Predictions of a model fitted to DFT for possibly hypothetical materials (not simulated directly):

When vanadium (110)/scandium disilicate (110) (thortveitite type) is calculated with ML-r²SCAN+rVV10 with HSE06 band edges, the n-type barrier height is 1.52 eV.

We ran ML-HSE06 with spin-orbit coupling on NaBiS2 (Pnma, orthorhombic) and found that its estimated bandgap is 1.98 eV.

When SrGa2Co(1 0 0) (Pmma, orthorhombic) is calculated with ML-RPBE, the RPBE ΔE_ads(*O) is -1.40 eV.

We ran ML-HSE06+SOC on Si0.75Ge0.15625Sn0.09375/GaAs on Si0.5Ge0.5(001) (remark: this method failed a lab check) and found that its valence band lineup (Si0.75Ge0.15625Sn0.09375 measured from GaAs) is 0.05 eV.

We ran ML-HSE06+SOC on In0.5625Al0.4375As/In0.125Al0.75Ga0.125As0.75Sb0.25 on InP(001) (remark: this method failed a lab check) and found that its valence band lineup (In0.5625Al0.4375As measured from In0.125Al0.75Ga0.125As0.75Sb0.25) is -0.15 eV.

We ran ML-r2SCAN meta-GGA on Ca3HfZnP4 (P2/m, monoclinic) and found that its formation energy is -1.20 eV per atom.

When CsAuCl3 (100)/orthorhombic cesium lead bromide (010) is calculated with ML-r²SCAN+rVV10 with HSE06 band edges, the valence band lineup (CsAuCl3 measured from CsPbBr3) is -0.70 eV.

We ran ML-r2SCAN meta-GGA on aluminum strontium oxynitride glass (Sr/(Al+Sr) = 0.32, N/(N+O) = 0.68) (remark: a learned potential made the glass) and found that its static dielectric constant ε_0 is 11.8.

We ran ML-r2SCAN meta-GGA on silicon aluminum yttrium oxynitride glass (Al/(Si+Al+Y) = 0.11, Y/(Si+Al+Y) = 0.09, N/(N+O) = 0.3) (remark: a learned potential made the glass) and found that its static dielectric constant ε_0 is 6.86.

We ran ML-r2SCAN meta-GGA on Ce16Cu2Zr3O40 (I4/m, tetragonal) and found that its estimated bandgap is 1.14 eV.

We ran ML-HSE06 hybrid DFT on CsNaSbCl6 (P312, trigonal) and found that its estimated bandgap is 0.97 eV.

We ran ML-r²SCAN+rVV10 on a pentavanadium trisilicide (110)/Te2SO7 (010) stack (remark: this method failed a lab check) and found that its ideal work of separation (W_sep) is 1.59 J/m2.

We ran ML-r²SCAN with HSE06 band edges on Re2P on diamond(111) (remark: this method failed a lab check) and found that its n-type barrier height is 4.37 eV.

We ran ML-HSE06 hybrid DFT on LiMoP2O7 (P21, monoclinic) and found that its estimated bandgap is 4.46 eV.

When Zr2Si3As(1 7 0) (Cmcm, orthorhombic) is calculated with ML-RPBE, the RPBE ΔE_ads(*O) is -1.25 eV.

We ran ML-r2SCAN meta-GGA on selenium in tantalum at 850 K and found that its grain-boundary segregation free energy ΔG_seg is -1.65 eV.